Learned estimates of DFT results for known or invented materials (not simulated directly).

[ML-r²SCAN] CaMo2Al4 (space group I4/mmm, no. 139): reflectance (dip in reflectance) = 41.6 %
[ML-r²SCAN] CoMg2GaGe (space group I4mm): reflectance (dip in reflectance) = 47.7 %
[ML-r²SCAN] Hf2O3 (space group P-4m2, no. 115): reflectance (dip in reflectance) = 22.4 %
[ML-r²SCAN] ordered Sr2Mg0.5Zn2.5 (space group P4/mmm, no. 123): reflectance (dip in reflectance) = 58.8 %
[ML-r²SCAN] ordered Nb0.5Ta0.5Si (space group P4/mmm, no. 123): reflectance (dip in reflectance) = 44.9 %
[ML-r2SCAN+rVV10] LaSbS (space group P4/nmm, no. 129): reflectance (dip in reflectance) = 27.2 %
[ML-r2SCAN+rVV10] SrCo4O12 (space group Im-3, no. 204): reflectance (dip in reflectance) = 29.3 %
[ML-r²SCAN] Hf2Pt5Ga (space group Imma, no. 74): reflectance (dip in reflectance) = 46.8 %